Provenance: each value below was estimated by a machine-learned model emulating the named method, and none was calculated or measured. Some random noise has been added.

When tellurium occupying one Si site sitting between the W (bcc) film and the Si(111) surface (remark: an idealized interface) is treated with ML-estimated r2SCAN, the solute segregation energy (energy with the dopant at its preferred interface site less that with it in the semiconductor) is about -2.2 eV.
For an overlayer of Fe(110) on BaO-terminated BaTiO<sub>3</sub>(001) with 3.2 atoms of boron per square nanometre at the buried interface (remark: this method failed a lab check: a work of adhesion's change between two substrates), the work of separation (relaxed, with the impurity staying on whichever surface gives the lower energy) expected from ML-estimated r²SCAN+rVV10 is 1.36 J/m^2.
Turning to the amorphous SnO<sub>2</sub>/Si(100) interface with the In_Si substitutional defect (remark: an idealized interface; a learned potential made the glass), the ML-estimated r2SCAN interfacial dopant segregation energy amounts to about 0.2 eV.
Note that the ML-estimated r²SCAN+rVV10 work of separation (relaxed separated slabs minus the joined interface, per unit area, with the impurity on its preferred side) for the Tl(0001)/β-gallia-structured Ga<sub>2</sub>O<sub>3</sub>(100) stack with 8.5 atoms of magnesium per square nanometre between the layers (remark: this method failed a lab check: a work of adhesion's change between two substrates) is 0.93 J/m^2.
Turning to the NGaV cluster in diamond-cubic germanium (#227), the ML-estimated HSE06 vacancy-dopant cluster binding energy (amount by which the neutral cluster lies below all its isolated neutral parts) amounts to 2.1 eV.
Method: ML-estimated r2SCAN; property: relaxed work of separation; structure: Mg(0001) in contact with Ti-terminated Ti<sub>2</sub>GaC(0001) across an interface containing a sheet density of 8.8e14 chlorine atoms per cm² (remark: not checked against measurements); value: about 0.1 J/m^2.
[ML-estimated r2SCAN] The segregation energy (dopant energy at the best interface site minus that inside the semiconductor) for Hf<sub>5</sub>Ga<sub>3</sub> on Si(100) with an extra lithium atom between lattice sites at the interface (remark: an idealized interface) is -1.2 eV.
If ML-estimated r2SCAN is used for aluminum at an interstitial site at the plane of contact between NbSi<sub>2</sub> (CrSi2 type) and SiGe(110) (remark: an idealized interface), the resulting interface segregation energy (lowest-energy interface site minus semiconductor bulk site) is -2.8 eV.
The ML-estimated HSE06 functional places the capture energy (drop in energy on adding one neutral interstitial to the neutral cluster) for the gold interstitial held at the dopant-decorated vacancy Bi3V in α-Ge at 2.3 eV.
For a system consisting of aluminum at an interstitial site complexed with scandium at an interstitial site in 2H-molybdenum(IV) sulfide (P63/mmc, No. 194), the ML-estimated HSE06 pairing energy for neutral defects (energy released on pairing) is about 0.60 eV.
The short answer is that the ML-estimated HSE06 binding energy (positive if they attract) (between neutral defects) for the Ni–Mn complex (Ni_Ge–Mnᵢ) in Ge (germanium) is 2.1 eV.
The table lists the ML-estimated HSE06 binding energy of the complex for neutral pair from neutral constituents (> 0 is attractive) for the La_In–Nbᵢ pair in InGaZnO₄ (No. 10, ordered mixed crystal) as 0.3 eV.
For Yb on Si(110) with the tin-on-Si substitution at the interface (remark: an idealized interface), the solute segregation energy (energy with the dopant at its preferred interface site less that with it in the semiconductor) at the ML-estimated r2SCAN level of theory is -1.2 eV.
For interstitial zinc sitting between the CrGe (FeSi type) film and the Si(111) surface (remark: an idealized interface), the dopant segregation energy (best interface site relative to the semiconductor interior, negative if the interface is preferred) expected from ML-estimated r2SCAN is -1.5 eV.
Q: What is the ML-estimated r²SCAN+rVV10 work of adhesion (energy per area to part the interface into relaxed surfaces, leaving the impurity where the energy is lower) for the Cu(001)/TiSi-terminated Ti<sub>5</sub>Si<sub>3</sub>(10-11) boundary decorated with a sheet density of 9.0e14 boron atoms per cm² (remark: this method has passed no lab check, and failed one on pairs that react)? A: 2.9 J/m^2.
System: YSb on Si(100) with magnesium substituting for Si at the interface (remark: an idealized interface); functional: ML-estimated r2SCAN; interfacial dopant segregation energy: -2.5 eV.
For N on Si's site next to Sc on Si's site in zinc-blende SiGe (F-43m, an ordered alloy), we find the ML-estimated HSE06 binding energy (positive if they attract) (between neutral defects) to be 1.3 eV.
